Machine-learning estimates, not calculations

A complex of the H interstitial and an As-on-Zr substitution in monoclinic zirconium dioxide was studied in ML-predicted HSE06 hybrid DFT, where its binding energy (positive if they attract) (between neutral defects) equals 2.94 eV.
Within estimated HSE06 hybrid DFT, a complex of a Si-on-In substitution and a S-on-O substitution in IGZO (P2/m, No. 10) (atomically ordered alloy) is found to have a binding energy (positive if they attract) (S_O(0) + Si_In(+1) → S_O–Si_In(+1)) of 0.22 eV.
Within ML-HSE06 hybrid DFT, a complex of the O interstitial and a Ta-on-Si substitution in β-silicon nitride is found to have a binding energy (positive if they attract) (Fermi level at the valence band's top) of 0.68 eV.
A complex of a Sn-on-Al substitution and a Mn-on-Al substitution in aluminum nitride was studied in estimated HSE06 hybrid DFT, where its binding energy (positive if they attract) (between neutral defects) equals 3.01 eV.
Within ML-estimated HSE06 hybrid DFT, a complex of a Na-on-C substitution and an Al-on-Si substitution in 4H-silicon carbide is found to have a binding energy (positive if they attract) (between neutral defects) of 2.21 eV.
Within surrogate HSE06 hybrid DFT, Nb on W's site next to Sn on W's site in 2H-WS2 (P63/mmc) is found to have a binding energy (positive if they attract) (Nb_W(-1) + Sn_W(-1) → Nb_W–Sn_W(-2)) of -0.55 eV.
Within ML-estimated r2SCAN meta-GGA, interstitial Mn diffusion in α-quartz germania (P3121, No. 152) (neutral) is found to have a migration barrier of 0.53 eV.
Within ML-predicted HSE06 hybrid DFT, a complex of a Re-on-Hf substitution and an In-on-Hf substitution in hafnia (Pca21, No. 29) is found to have a binding energy (positive if they attract) (In_Hf(-1) + Re_Hf(-1) → In_Hf–Re_Hf(-2)) of -0.07 eV.
A complex of a Mo-on-In substitution and a K-on-In substitution in c-indium(III) oxide was studied in ML-predicted HSE06 hybrid DFT, where its binding energy (positive if they attract) (Fermi level at mid-gap) equals 2.47 eV.
Within ML-HSE06 hybrid DFT, Fe on Al's site next to Si on Al's site in α-Al2O3 (R-3c) is found to have a binding energy (positive if they attract) (Fe_Al(0) + Si_Al(+1) → Fe_Al–Si_Al(+1)) of 0.09 eV.
A complex of a substitutional Pd atom and a substitutional Hf atom in silicon was studied in estimated HSE06 hybrid DFT (remark: shallow levels aren't counted), where its transition level above valence band (+1/0) equals 0.33 eV.
Within estimated HSE06 hybrid DFT, Mg on O's site next to Nb on Mg's site in MgO (Fm-3m) is found to have a binding energy (positive if they attract) (between neutral defects) of 3.4 eV.
F on As's site next to interstitial H in zinc-blende GaAs (F-43m) was studied in ML-HSE06 hybrid DFT (remark: shallow levels aren't counted), where its transition level above valence band (+1/-1) equals 1.13 eV.
Re on Ga's site next to interstitial Na in wurtzite GaN (P63mc) was studied in ML-estimated HSE06 hybrid DFT (remark: shallow levels aren't counted), where its transition level above valence band (+1/0) equals 2.44 eV.
Within estimated HSE06 hybrid DFT, Si on Ge's site next to vanadium (V, which isn't a vacancy) on Ge's site in diamond-cubic Ge (Fd-3m) is found to have a binding energy (positive if they attract) (Fermi level at the valence band's top) of -0.02 eV.
A complex of a K-on-Ga substitution and a Cl-on-P substitution in gallium(III) phosphide was studied in estimated HSE06 hybrid DFT, where its binding energy (positive if they attract) (between neutral defects) equals 3.95 eV.
A complex of a Sr-on-Sc substitution and a Mo-on-Sc substitution in cubic scandia was studied in ML-predicted HSE06 hybrid DFT, where its binding energy (positive if they attract) (Mo_Sc(+2) + Sr_Sc(-1) → Mo_Sc–Sr_Sc(+1)) equals 0.66 eV.
Within ML-predicted HSE06 hybrid DFT, interstitial Ru diffusion in bulk 2H-molybdenum disulphide (P63/mmc, No. 194) (+3 charge state) is found to have a migration barrier of 1.28 eV.
Within ML-estimated HSE06 hybrid DFT, a complex of a Na-on-In substitution and a La-on-In substitution in CuAu-I ordered GaInAs2 (P-4m2, No. 115) (atomically ordered alloy) is found to have a binding energy (positive if they attract) (La_In(0) + Na_In(-2) → La_In–Na_In(-2)) of -0.01 eV.
Within surrogate HSE06 hybrid DFT, a complex of an O monovacancy and a K-on-Hf substitution in HZO (Pc, No. 7) (atomically ordered alloy) (remark: shallow levels aren't counted) is found to have a transition level above valence band (+1/-1) of 1.36 eV.
In on Ti's site next to Zn on Ti's site in anatase TiO2 (I41/amd) was studied in ML-HSE06 hybrid DFT (remark: shallow levels aren't counted), where its transition level above valence band (+1/0) equals 0.76 eV.
Within ML-r2SCAN meta-GGA, interstitial Ti diffusion in zinc(II) oxide (+4 charge state) is found to have a migration barrier of 1.39 eV.
Within ML-predicted HSE06 hybrid DFT, a complex of the Cu interstitial and a substitutional O atom in carbon (Fd-3m, No. 227) is found to have a binding energy (positive if they attract) (O_C(0) + Cu_i(0) → O_C–Cu_i(0)) of 3.38 eV.
Nb on Cu's site next to Si on O's site in Cu2O (Pn-3m) was studied in estimated HSE06 hybrid DFT, where its binding energy (positive if they attract) (Fermi level at the conduction band's bottom) equals 0.38 eV.
A complex of the H interstitial and a Sr-on-In substitution in indium(III) phosphide was studied in estimated HSE06 hybrid DFT, where its binding energy (positive if they attract) (Fermi level at the valence band's top) equals 0.7 eV.
A complex of a Ca monovacancy and a Sn-on-Ca substitution in calcium fluoride (Fm-3m, No. 225) was studied in estimated HSE06 hybrid DFT (remark: shallow levels aren't counted), where its transition level above valence band (-2/-3) equals 9.03 eV.
Zr on Ga's site next to interstitial C in beta-Ga2O3 (C2/m) was studied in estimated HSE06 hybrid DFT, where its binding energy (positive if they attract) (between neutral defects) equals 0.25 eV.
Within ML-predicted HSE06 hybrid DFT, a complex of the Ge self-interstitial and the Co interstitial in zincblende SiGe (atomically ordered alloy) is found to have a binding energy (positive if they attract) (between neutral defects) of 0.71 eV.
Within ML-estimated HSE06 hybrid DFT, a complex of a Sc-on-Si substitution and a Fe-on-Si substitution in alpha-quartz silicon dioxide is found to have a binding energy (positive if they attract) (Fe_Si(-1) + Sc_Si(-1) → Fe_Si–Sc_Si(-2)) of -1.04 eV.
A complex of a P-on-O substitution and a Be-on-Sn substitution in rutile stannic oxide was studied in ML-estimated HSE06 hybrid DFT (remark: shallow levels aren't counted), where its transition level above valence band (+5/+3) equals 0.99 eV.
Within ML-predicted HSE06 hybrid DFT, a complex of the Cl interstitial and a C-on-S substitution in zincblende zinc sulphide (F-43m, No. 216) is found to have a binding energy (positive if they attract) (C_S(0) + Cl_i(-1) → C_S–Cl_i(-1)) of 1.62 eV.
Within ML-predicted HSE06 hybrid DFT, a complex of the Li interstitial and an O monovacancy in A-lanthana (remark: shallow levels aren't counted) is found to have a transition level above valence band (-2/-3) of 5.28 eV.